formula  space group  method  remark  maximum zone-center phonon frequency (no LO-TO splitting) [cm^-1]
Ba2Te2S5  P-1  ML-r²SCAN+rVV10  without LO-TO splitting  360
C<sub>10</sub>H<sub>16</sub>O<sub>4</sub>Se<sub>2</sub>  P-1, no. 2  ML-r²SCAN+rVV10  without LO-TO splitting  3166
AuMg<sub>2</sub>Ca  Cmcm, no. 63  ML-r²SCAN  without LO-TO splitting  255
PrKF<sub>4</sub>  Pnma, no. 62  ML-r²SCAN  without LO-TO splitting  419
BaTeF  C2/m  ML-r²SCAN  without LO-TO splitting  239
SrK<sub>2</sub>F<sub>4</sub>  Pbam, no. 55  ML-r²SCAN  without LO-TO splitting  353
CaBiO<sub>4</sub>B  Pnma, no. 62  ML-r²SCAN  without LO-TO splitting  1357
CaSb<sub>2</sub>O<sub>4</sub>  C2/m, no. 12  ML-r²SCAN+rVV10  without LO-TO splitting  709
Ag<sub>2</sub>SiS<sub>3</sub>  Cc, no. 9  ML-r²SCAN+rVV10  without LO-TO splitting  570
TiGeO<sub>4</sub>  Cmmm, no. 65  ML-r²SCAN  without LO-TO splitting  822
BiMgPTe  Pca2<sub>1</sub>, no. 29  ML-r²SCAN+rVV10  without LO-TO splitting  332
Ca<sub>2</sub>GeO<sub>4</sub>  Fd-3m, no. 227  ML-r²SCAN0  without LO-TO splitting  748
Au<sub>6</sub>H<sub>6</sub>N<sub>4</sub>S<sub>2</sub>  P2<sub>1</sub>/c, no. 14  ML-r²SCAN+rVV10  without LO-TO splitting  3203
AlAgGeTe<sub>4</sub>  I-4, no. 82  ML-r²SCAN+rVV10  without LO-TO splitting  310
BaSr3Si4O12  Im-3m  ML-r²SCAN+U  without LO-TO splitting  865
Ta2Al6Cr3Te2O26  P212121  ML-r²SCAN+U  without LO-TO splitting  913
Sr23BeSi4O32  Cm  ML-r²SCAN0  without LO-TO splitting  953
RhAl<sub>3</sub>O<sub>6</sub>  R-3, no. 148  ML-r²SCAN  without LO-TO splitting  779
Ir<sub>3</sub>Ru<sub>4</sub>Fe  Pmn2<sub>1</sub>, no. 31  ML-r²SCAN  without LO-TO splitting  256
HfZr2GeO8  I-42m  ML-r²SCAN  without LO-TO splitting  758
SrBaGeO<sub>4</sub>  P2<sub>1</sub>2<sub>1</sub>2<sub>1</sub>, no. 19  ML-r²SCAN  without LO-TO splitting  781
YSbS<sub>3</sub>  P2<sub>1</sub>/m, no. 11  ML-r²SCAN+rVV10  without LO-TO splitting  322
Mn5O4F9  C2/m  ML-r²SCAN+U  without LO-TO splitting  818
GaSbS  Cm  ML-r²SCAN+rVV10  without LO-TO splitting  343
C5H18Cl3N5O3RuS  P21  ML-r²SCANh  without LO-TO splitting  3675
Ca<sub>4</sub>TeO<sub>3</sub>  P2/c, no. 13  ML-r²SCAN+rVV10  without LO-TO splitting  470
La4N2S3  C2/m  ML-r²SCAN+rVV10  without LO-TO splitting  557
K<sub>2</sub>Mn(SeO<sub>4</sub>)<sub>2</sub>·2H<sub>2</sub>O  P-1, no. 2  ML-r²SCAN+U  without LO-TO splitting  3586
Zr<sub>2</sub>CoSb<sub>2</sub>O<sub>8</sub>  P2<sub>1</sub>, no. 4  ML-r²SCAN+U  without LO-TO splitting  768
NbZrAcO<sub>6</sub>  Pna2<sub>1</sub>, no. 33  ML-PBE0  without LO-TO splitting  836
Re<sub>2</sub>MoCaO<sub>8</sub>  P2/c, no. 13  ML-r²SCAN+U  without LO-TO splitting  827
Li2CaSn2Te4  R-3m  ML-r²SCAN+rVV10  without LO-TO splitting  315